Estimated by a model fitted to DFT

[ML-HSE06] bixbyite In2O3 (Ia-3), substitutional Ti on the In site directly beside Ca substituting for In (remark: shallow levels aren't counted): E(+2/+1) − E_VBM = 0.1 eV
[ML-estimated HSE06] monoclinic HfO2, complex of Te on the O site and a V_O vacancy (remark: shallow levels aren't counted): (+4/+2) level measured from the valence band maximum = 1.52 eV
[ML-HSE06] α-Al2O3, single Ge atom replacing Al directly beside a single Sn atom replacing Al: complex binding energy for total charge 0 = 0.77 eV
[surrogate HSE06] 4H-SiC, complex of substitutional Ge on the Si sublattice and Li on the C site (remark: shallow levels aren't counted): charge transition level (-1/-2) below the conduction band minimum = 1.12 eV
[ML-predicted HSE06] wurtzite GaN (P63mc), As on Ga's site next to interstitial F: charge-neutral pair binding energy = 2.55 eV
[surrogate HSE06] wurtzite AlN (P63mc), Al_N-B_Al pair: binding energy with the Fermi level at the valence band's top = 1.98 eV
[ML-estimated HSE06] Hf0.5Zr0.5O2 in hafnia's polar orthorhombic form, with Hf and Zr in alternate (001) planes, In on Zr's site next to Te on O's site (remark: shallow levels aren't counted): E(-1/-2) − E_VBM = 5.4 eV
[estimated r2SCAN] ZrO2 (P42/nmc), Cr interstitial in the +4 charge state, tetragonal: migration barrier = 2.27 eV